# Approximate values from a learned model for real and hypothetical materials (not calculations)

We ran ML-DFT (r2SCAN) on the Ga2AsSb(001)/Nb3Os interface and found that its interfacial energy γ is 0.7 J m-2. We ran ML-DFT (r2SCAN) on PtSn on ZnTe(001) and found that its interfacial energy γ is 0.9 J m-2.